Machine-learning estimates, not calculations

Crystal & Method & Remark & Separation work [J/m2] \\
\hline
I4/mmm WSi2(001) on Fd-3m C(100) & surrogate r2SCAN+rVV10 & this method failed a lab check: work of separation & 3.04 \\
MoB (001)/IrGe$_{4}$ (0001) interface & surrogate r2SCAN+rVV10 & - & 2.81 \\
NbRh$_{3}$ (110)/Bi$_{2}$In$_{4}$S$_{9}$ (100) interface & surrogate r2SCAN+rVV10 & this method failed a lab check: work of separation & 1.88 \\
Ta (110)/OsAl$_{2}$ (001) interface & surrogate r2SCAN+rVV10 & this method failed a lab check: work of separation & 3.78 \\
MgB$_{2}$ (10-11)/BaGeF$_{6}$ (01-12) interface & surrogate r2SCAN+rVV10 & this method failed a lab check: work of separation & 0.83 \\
TiO$_{2}$ (110) (P4$_{2}$/mnm)/LiO (10-12) interface & surrogate r2SCAN+rVV10 & - & 0.73 \\
Fd-3m TiW(110) [bcc (110)] on I41/amd Mo2N(101) & surrogate r2SCAN+rVV10 & - & 4.9 \\
YIr$_{2}$ (110)/CaMg$_{2}$As$_{2}$ (0001) interface & surrogate r2SCAN+rVV10 & this method failed a lab check: work of separation & 2.3 \\